compound	space group	theory	electron band mass [m₀]
Ca$_2$Sc$_2$MnCuO$_8$	Ima2	ML-r2SCAN+U	1.89
cesium sodium bismuth chloride	I4/m	ML-r2SCAN+rVV10	0.88
C$_7$H$_8$Cl$_3$N	P2$_1$/c	ML-r2SCAN+rVV10	5.2
C$_{16}$H$_{14}$P$_2$O$_4$Mo	P$\bar{1}$	ML-r2SCAN+rVV10	8.9
InAl2P3	Cc	ML-r2SCAN	0.39
BeIn$_3$PSe$_4$	P1	ML-HSE06 with spin-orbit coupling where it matters, over all directions	0.188
Fe4Se3F27	C2221	ML-r2SCAN+U	15.9
Na$_3$GdCl$_6$	R3	ML-r2SCAN+rVV10	44
C$_{30}$H$_{22}$N$_2$O$_2$S$_4$	P$\bar{1}$	ML-r2SCAN+rVV10	5.3
C$_{14}$F$_{14}$CdN$_4$Zn$_2$	P2$_1$/c	ML-r2SCAN+rVV10	4.7
C$_{18}$H$_{11}$F	P2$_1$	ML-r2SCAN+rVV10	5.5
sodium metaphosphate	C2/m	ML-r2SCAN	0.52
ScVSb$_7$P$_7$O$_{39}$	P4$_3$2$_1$2	ML-r2SCAN	7.1
Be$_6$H$_{24}$Cl$_6$N$_3$Sb	P$\bar{1}$	ML-r2SCAN+rVV10	2.8
FrK$_4$SrYH$_3$Cl$_7$	P312	ML-r2SCAN+rVV10	1.49
AuGaSe$_2$	I$\bar{4}$2m	ML-r2SCAN+rVV10	0.33
orthorhombic LiGaP4O12	Pbcn	ML-r2SCAN+rVV10	0.56
LaGdHf$_2$O$_7$	C2/m	ML-r2SCAN	3.8
C$_{16}$H$_{28}$N$_2$O$_5$S	P1	ML-r2SCAN+rVV10	8.9
barium nitridoborate	Pm$\bar{3}$m	ML-r2SCAN	0.57
CaSn$_3$Br$_8$	R$\bar{3}$m	ML-r2SCAN+rVV10	0.49
monoclinic CsTl2CeCl6	P2_1/c	ML-r2SCAN+U+rVV10	36
Ca8O7(O2)	Immm	ML-r2SCAN+rVV10	0.83
MgNiMnF6	P-31c	ML-r2SCAN+U	19.8
Mg$_{13}$Ni$_4$VO$_{18}$	P4/nmm	ML-r2SCAN+U	3.6
C10H8N2O8	P21/c	ML-r2SCAN+rVV10	4.0
ordered Sr$_2$NI$_{0.5}$Cl$_{0.5}$	R$\bar{3}$m	ML-r2SCAN+rVV10	0.54
MnKGaSe3	P21/m	ML-r2SCAN+rVV10	0.34
Ca3Mn2Si3O12	I41/a	ML-r2SCAN+U	18.8
RbTlHg2Ru2Cl12	P21/m	ML-r2SCAN+rVV10	7.4
Li$_2$MnSnS$_4$	Pc	ML-r2SCAN	1.77
Na$_3$GdI$_3$Br$_3$	R3	ML-r2SCAN+rVV10	32